Neural-network predictions for possibly hypothetical materials:

We ran ML-r2SCAN on Nb6PtZn (Pm-3) and found that its rms Fermi velocity ⟨v_F²⟩^(1/2) is 2.50 ×10⁵ m/s.

When Mg₂VZn₂₁ (P2/m) is calculated with ML-r2SCAN, the C11 is 137 GPa.

When SrCo2GeP (I4mm) is calculated with ML-r²SCAN+rVV10, the ε_2 at 1 eV excluding the intraband (Drude) term is 22.3.

We ran ML-r2SCAN on Lu6Mo2Ir9Al (P-3m1) and found that its energy of the lowest non-ferromagnetic order relative to the ferromagnetic state is -1 meV per magnetic atom.

When VMnZr₆ (P4/mmm) is calculated with ML-r2SCAN, the average elastic wave velocity v_m is 2.67 km/s.

When Ta5Cr4CoSi12Ni31 (C2) is calculated with ML-r2SCAN, the universal anisotropy index A^U is 0.137.

We ran ML-r2SCAN on lutetium pyrogermanate (Cmc2₁) and found that its largest electromechanical coupling k_t² is 0.93 %.

We ran ML-r2SCAN on Ni₇GeP₂ (I4/mmm) and found that its bare intraband plasma frequency ħω_p is 4.06 eV.